1. InSmN₂ (Pna2₁, #33), (100) surface, from the bulk band edges: ML-r2SCAN (remark: 4f levels left out) ionization potential 4.0 eV
2. Ra₂MnH₆ (Fm-3m, #225), (100) surface: ML-r2SCAN work function 2.1 eV